Machine-learning estimates, not calculations

molybdenite (MoS2) in P63/mmc, interstitial H next to interstitial N by ML-HSE06 => binding energy (positive if they attract) (between neutral defects) 2.32 eV
monoclinic ZrO2 in #14, pair made of a vanadium interstitial defect and La replacing Zr by ML-estimated DFT-HSE06 => association energy (neutral pair from neutral constituents, energy cost of separating the pair) 3.83 eV
monoclinic HfO2, Ca on Hf's site next to P on Hf's site by surrogate HSE06 => binding energy (positive if they attract) (Fermi level at the host's own trapped hole's level) 1.17 eV
hexagonal La2O3, N_O-Si_O complex by estimated HSE06 => pair binding energy at total charge +3 2.4 eV
antiferrodistortive SrTiO3, Cu on Ti's site next to Mg on Ti's site by ML-predicted HSE06 => stabilization energy of the pair in Cu_Ti(-1) + Mg_Ti(-2) → Cu_Ti–Mg_Ti(-3) 0.04 eV
diamond cubic Si in Fd-3m, Pt_Si-Y_Si pair by ML-estimated HSE06 => binding energy (positive if they attract) (Pt_Si(+1) + Y_Si(0) → Pt_Si–Y_Si(+1)) 1.46 eV
theta-Al2O3, 1NN complex of the O vacancy with an extra Fe atom between lattice sites by ML-predicted HSE06 => binding energy of the complex formed via v_O(0) + Fe_i(0) → v_O–Fe_i(0) 0.9 eV
monoclinic Ga2O3, nearest-neighbour pair of Fe on the Ga sublattice and one Be atom in an interstitial position by estimated HSE06 => binding energy at E_F = the host's own trapped hole's level -0.39 eV